# Predictions of a model fitted to DFT for materials that may not exist (not calculations)

ML-HSE06 run on SrIn2O4 (Pnma), Sn on In's site (remark: further charges may be stable) finished: (+/0) CTL above the VBM = 3.48 eV
ML-r2SCAN run on intermetallic TiPdIn (P6_3/mmc, hexagonal) finished: formation energy from the elements = -0.50 eV per atom
ML-r2SCAN run on Pd2VGe (palladium vanadium germanide) (P6_3/mmc, hexagonal) (remark: without LO-TO splitting) finished: highest optical phonon frequency at Γ = 238 cm^-1
ML-r2SCAN+rVV10 run on Ca2NbNiIr2F20 (P2/c, monoclinic) finished: electron band mass = 30 mₑ